1. orthorhombic SrPd₂Tl₂(100) surface (space group #62): ML-r2SCAN meta-GGA workfunction 3.08 eV
2. triclinic La₈Hf₂Cu₄O₁₉(001) surface (space group #2), from the bulk band edges: ML-HSE06 hybrid DFT ionization potential (IP) 5.01 eV
3. amorphous Hf51Si36Y13 oxide: ML-r2SCAN meta-GGA (remark: a learned potential made the glass) low-frequency dielectric constant 12.2
4. non-crystalline SiSbSe (atomic ratio Si:Sb:Se = 7:47:46): an ML model of a learned potential density 5.06 g/cc